Surrogate-model predictions

ML-r2SCAN+rVV10 predicts that the cubic Ir(110)/hexagonal LaCu2(10-10) interface has a work of separation of 4.67 J/m².
ML-r2SCAN+rVV10 predicts that the orthorhombic Y4C5(010)/hexagonal MgTe(10-10) interface (remark: this method failed a lab check: work of separation) has a work of separation of 1.06 J/m².
ML-r2SCAN+rVV10 gives the orthorhombic Sr2PdO3(001)/rhombohedral KNdS2(0001) interface a work of separation of 0.45 J/m².
ML-r2SCAN+rVV10 gives NiAl(110)/molybdenum disilicide-structured MoSi2(110) (remark: this method has passed no lab check, and failed one on pairs that react) a work of separation of 3.36 J/m².
ML-r2SCAN+rVV10 predicts that the α-Ti3SiC2(0001)/4H SiC(0001)A interface (remark: this method failed a lab check: work of separation) has a work of separation of 5.38 J/m².
ML-r2SCAN+rVV10 predicts that the tetragonal Ni2B(101)/orthorhombic CuSe2(001) interface has a work of separation of 2.41 J/m².
ML-r2SCAN+rVV10 gives the hexagonal WC(11-20)/orthorhombic Ca3VN3(001) interface (remark: this method failed a lab check: work of separation) a work of separation of 2.63 J/m².
ML-r2SCAN+rVV10 predicts that the orthorhombic NiGe(001)/trigonal SrMg2As2(10-11) interface (remark: this method failed a lab check: work of separation) has a work of separation of 1.05 J/m².
ML-r2SCAN+rVV10 gives the cubic La2Hf2O7(110)/cubic CsH(110) interface a work of separation of 0.53 J/m².
ML-r2SCAN+rVV10 predicts that the cubic ThO2(110)/cubic BaSnO3(100) interface has a work of separation of 1.56 J/m².
ML-r2SCAN+rVV10 gives Ce(111) on PtSi(111) (MnP structure) (remark: this method has passed no lab check, and failed one on pairs that react) a work of separation of 3.2 J/m².
ML-r2SCAN+rVV10 gives the hexagonal PbI2(0001) [4H polytype]/tetragonal Ag2BaGeS4(100) interface a work of separation of 0.2 J/m².
ML-r2SCAN+rVV10 predicts that I4/mcm Nb5Si3(100) on Fm-3m LiI(111) (remark: this method failed a lab check: work of separation) has a work of separation of 0.87 J/m².
ML-r2SCAN+rVV10 predicts that the rhombohedral MnTiO3(0001)/cubic BaF2(111) interface has a work of separation of 0.79 J/m².
ML-r2SCAN+rVV10 gives the hexagonal TaSi2(0001)/B1 HoAs(100) interface a work of separation of 1.95 J/m².
ML-r2SCAN+rVV10 predicts that Pnma Pt3Ge2(100) on Cmcm TiSi2(021) has a work of separation of 3.13 J/m².
ML-r2SCAN+rVV10 predicts that the trigonal TiSe2(0001)/rutile-type IrO2(100) interface has a work of separation of 0.47 J/m².
ML-r2SCAN+rVV10 predicts that the hexagonal Zr(10-11)/tetragonal CoGa3(001) interface has a work of separation of 3.72 J/m².
ML-r2SCAN+rVV10 predicts that I4/mcm W5Si3(101) on F-43m GaSb(110) (remark: this method failed a lab check: work of separation) has a work of separation of 2.06 J/m².
ML-r2SCAN+rVV10 gives Fm-3m Ac(100) on Fm-3m Pt(110) a work of separation of 4.75 J/m².
ML-r2SCAN+rVV10 predicts that the A15 Nb3Te(100)/orthorhombic CsO(010) interface (remark: this method failed a lab check: work of separation) has a work of separation of 1.57 J/m².
ML-r2SCAN+rVV10 gives Fddd Sc2S3(001) on Pnma GdGaO3(100) a work of separation of 1.42 J/m².
ML-r2SCAN+rVV10 gives the cubic TiIr3(110)/L12-ordered CuAu3(110) interface a work of separation of 4.35 J/m².
ML-r2SCAN+rVV10 gives the hexagonal SrP(10-10)/cubic AgBr(110) interface a work of separation of 1.28 J/m².
ML-r2SCAN+rVV10 predicts that the tetragonal TiGa3(112)/D0a Cu3Al(001) interface has a work of separation of 2.67 J/m².
ML-r2SCAN+rVV10 predicts that I41/a SrWO4(001) on Pnma BeAl2O4(101) has a work of separation of 1.52 J/m².
ML-r2SCAN+rVV10 gives the cubic NaF(100)/cubic Mg2Ge(111) interface a work of separation of 0.55 J/m².
ML-r2SCAN+rVV10 gives P6/mmm ThNi2(10-10) on I4/mmm NbPd3(001) a work of separation of 4.52 J/m².
ML-r2SCAN+rVV10 predicts that the hexagonal Mg(10-10)/cubic HfW2(110) interface has a work of separation of 2.94 J/m².
ML-r2SCAN+rVV10 predicts that the orthorhombic KAs(001)/distorted antiperovskite Ca3AsN(100) interface has a work of separation of 0.67 J/m².
ML-r2SCAN+rVV10 predicts that the α-GaF3(0001)/orthorhombic BiNbO4(010) interface has a work of separation of 0.76 J/m².
ML-r2SCAN+rVV10 predicts that the bct In(001)/orthorhombic Ca2Si(001) interface (remark: this method failed a lab check: work of separation) has a work of separation of 1.29 J/m².